Estimates, from a fitted model

Each compound, then its ML-estimated average atomic volume [Å³]
YMgIn0.97Al0.03 is 25
GeAg2H6C4Cs2F6 (P2_1/c) is 14.9
FeSbSe2I is 27
ZrV2O6Cl2 (P-3m1) is 17.1
Se3Pb2O8 is 15.8
CaPt0.9Pd0.1F6 is 14.5
La3Cu8 is 18.8
Gd2ZnS4 is 23